ML estimates for real and hypothetical materials (not simulated directly).

ML-DFT (r2SCAN) gives Sr2RhIr4B4 [Fmmm] a reflectance at 650 nm of 50.3 %.
ML-DFT (r2SCAN) gives CoPt8 [P2, monoclinic] a spin polarisation of the current of 11 %.
ML-DFT (r2SCAN) predicts that As2CTaZr4 [P-3m1, trigonal] has a reflectance at 550 nm of 48.3 %.
ML-r2SCAN+rVV10 predicts that Ge2SbTe3Se8 [P42/mnm] has an interband part of Im ε(ω) at a photon energy of 1.5 eV of 11.9.
ML-DFT (r2SCAN) gives HfTa2Te6 [Ibam, orthorhombic] a ρλ of 35.3 ×10⁻¹⁶ Ω m².
ML-DFT (r2SCAN) gives Li4RuY6 [P41212, tetragonal] a bulk resistivity times mean free path along the axis where the product is largest of 46.5 ×10⁻¹⁶ Ω m².
ML-r2SCAN + spin-orbit coupling gives Ca3P2 [P42/nmc, tetragonal] a valence-band spin-splitting strength α_v of 0.0000 eV Å.
ML-r2SCAN+rVV10 gives TaHTe2 [R3m] an effective mass of electrons in the (001) plane of 0.58 mₑ.
ML-r2SCAN + spin-orbit coupling predicts that ClGaSe [Cc, monoclinic] has a spin splitting ΔE_VB of 11.40 meV.
ML-DFT (r2SCAN) predicts that RbCa12Ge4O18(SO4)2F [R-3m] (at 300 K) has a frequency at which the normalised accumulated lattice thermal conductivity reaches 90% of 178 cm^-1.
ML-DFT (r2SCAN) gives Sr2ZnWN4 [Pmn21] a bandgap (r2SCAN, SOC not included) of 2.17 eV.
ML-DFT (r2SCAN) predicts that V_O× in La4NiO12Sc3 [P21/c, monoclinic] has a change in total cell magnetization due to one vacancy of 1.840 μB.
ML-DFT (r2SCAN) predicts that GaHgPSe [R3m, rhombohedral] has a frequency of the highest polar LO mode of 355 cm^-1.
ML-DFT (r2SCAN) predicts that Ca4SiO2 [P2/m] has an elastic modulus c44 of 38.7 GPa.
ML-DFT (r2SCAN) predicts that AgIn8Y2 [P4/mmm, tetragonal] has an elastic modulus c13 of 47 GPa.
ML-hybrid DFT (HSE06) gives Co4Nb4O24Sn7Sr [I-42m, tetragonal] an energy of the lowest non-ferromagnetic order relative to the ferromagnetic state of -8 meV per magnetic atom.